Calculated results with some random noise added

approximate r2SCAN gives As migration by the vacancy mechanism in ZnTe (F-43m) (zinc-blende, on Te's site, paired with a vacancy of Te, charge -1) a kinetic barrier to long-range diffusion (in all three dimensions) of 2.37 eV.
approximate r2SCAN predicts that In-site Al with an adjacent In vacancy with charge -3 in InP (zinc-blende) has a diffusion barrier (in all three dimensions) of 2.3 eV.
approximate r2SCAN gives Pt migration by the interstitial mechanism in ZnO (P63mc) (wurtzite, charge +1, unpaired electrons: 1) a diffusion barrier (within the (0 0 1) plane) of 0.74 eV.
approximate HSE06 predicts that Br in interstitial configuration in the +1 charge state in WS2 (bulk 2H) has a diffusion barrier (within the (0 0 1) plane) of 0.08 eV.
approximate r2SCAN predicts that Ta migration by the vacancy mechanism in ZrO2 (P21/c) (monoclinic, on Zr's site, paired with a vacancy of Zr, charge -3) has an energy barrier for diffusion (excluding formation) (along [0 0 1]) of 3.06 eV.
approximate r2SCAN predicts that Cu on the Zn site paired with a Zn vacancy [-2] in zinc-blende ZnS (unpaired electrons: 1) has a kinetic barrier to long-range diffusion (in all three dimensions) of 1.27 eV.
approximate HSE06 predicts that the Si_Ga-V_Ga pair carrying total charge -2 in GaAs (zinc-blende) has an energy barrier for diffusion (excluding formation) (in all three dimensions) of 2.44 eV.
approximate r2SCAN predicts that Sn migration by the interstitial mechanism in InGaZnO4 (P2/m) (ordered crystalline, charge +2) (remark: r2SCAN's barrier changed by -0.48 eV from the smaller supercell to the larger, so it may not be converged in the cell's size; In r2SCAN a form with the displaced host atom further from the guest, or the host further rearranged, lies up to 0.3 eV below the lowest compact form) has a migration barrier (along [0 1 0]) of 1.87 eV.
approximate r2SCAN gives Cr in interstitial configuration with charge +3 in hexagonal La2O3 (unpaired electrons: 3) (remark: The lowest form's or the saddle's largest moves, in the smaller cell and then in HSE06, add up to over 0.8 Å, so HSE06's value is less sure) an activation energy for migration (within the (0 0 1) plane) of 1.3 eV.
approximate HSE06 gives Fe_i in the +1 charge state in litharge-type SnO (unpaired electrons: 3) a kinetic barrier to long-range diffusion (within the (0 0 1) plane) of 0.58 eV.
approximate r2SCAN gives Li_int [+1] in BN (F-43m) (zinc-blende) a hopping barrier for long-range diffusion (in all three dimensions) of 2.2 eV.
approximate HSE06 predicts that the interstitial Ag atom with charge +2 in HfZrO4 (Pc) (ordered ferroelectric, unpaired electrons: 1) has a hopping barrier for long-range diffusion (along [1 0 0]) of 1.36 eV.
approximate HSE06 predicts that Ru(i) [+1] in YOF (R-3m) (rhombohedral, unpaired electrons: 1) (remark: The lowest form's or the saddle's largest moves, in the smaller cell and then in HSE06, add up to over 0.8 Å, so HSE06's value is less sure) has a hopping barrier for long-range diffusion (within the (0 0 1) plane) of 2.98 eV.
approximate r2SCAN gives interstitial O atoms, q = 0 in BAs (zinc-blende) a migration barrier (in all three dimensions) of 3.01 eV.
approximate r2SCAN predicts that H migration by the interstitial mechanism in ZrSiO4 (I41/amd) (zircon-type, charge -1) has a kinetic barrier to long-range diffusion (in all three dimensions) of 0.25 eV.
approximate r2SCAN gives Zr substituting Ti and migrating via a Ti vacancy with charge -4 in TiO2 (P42/mnm) (rutile) a kinetic barrier to long-range diffusion (along [0 0 1]) of 2.07 eV.